ML-DFT (r2SCAN) gives cubic Co₃Ge (Pm3̄m, #221) an α_V/3 at 300 K of 14.1 ×10⁻⁶ K⁻¹.

ML-r2SCAN, quasi-harmonic to first order predicts that cubic Ca₂Y₂O₇ (Fd3̄m, #227) has a r2SCAN-calculated average linear thermal expansivity at T = 300 K of 11.1 ×10⁻⁶ K⁻¹.

ML-DFT (r2SCAN) gives orthorhombic Ru₇IrO₁₆ (Immm, #71) an α_V/3 at 300 K of 4.2 ×10⁻⁶ K⁻¹.

ML-r2SCAN+rVV10, quasi-harmonic to first order predicts that monoclinic Cs₂GeS₃ (C2/m, #12) has a r2SCAN-calculated average linear thermal expansivity at T = 300 K of 28.6 ×10⁻⁶ K⁻¹.

ML-r2SCAN, quasi-harmonic to first order predicts that Ni2MnAl (Fm-3m) has a r2SCAN-calculated average linear thermal expansivity at T = 300 K of 10.6 ×10⁻⁶ K⁻¹.

ML-DFT (r2SCAN) predicts that trigonal Np₃Cr₃InSbS₈ (P3̄, #147) has an α_V/3 at 300 K of 14.2 ×10⁻⁶ K⁻¹.

ML-r2SCAN, quasi-harmonic to first order gives orthorhombic La₅Ru₂S₁₂ (Immm, #71) a r2SCAN-calculated average linear thermal expansivity at T = 300 K of 9.5 ×10⁻⁶ K⁻¹.

ML-DFT (r2SCAN) gives rhombohedral ZrSc₁₈C₂S₆N₉ (R3̄m, #166) an α_V/3 at 300 K of 8.6 ×10⁻⁶ K⁻¹.

ML-r2SCAN, quasi-harmonic to first order predicts that monoclinic GaY₃N₂ (C2/m, #12) has a r2SCAN-calculated average linear thermal expansivity at T = 300 K of 9.0 ×10⁻⁶ K⁻¹.

ML-r2SCAN, quasi-harmonic to first order gives W9Al3O2 (P-3m1) a r2SCAN-calculated average linear thermal expansivity at T = 300 K of 5.8 ×10⁻⁶ K⁻¹.

ML-r2SCAN, quasi-harmonic to first order predicts that MgFe5 (P6/mmm) has a r2SCAN-calculated average linear thermal expansivity at T = 300 K of 12.7 ×10⁻⁶ K⁻¹.

ML-r2SCAN, quasi-harmonic to first order gives orthorhombic HfZrCo₂ (Cmcm, #63) a r2SCAN-calculated average linear thermal expansivity at T = 300 K of 7.7 ×10⁻⁶ K⁻¹.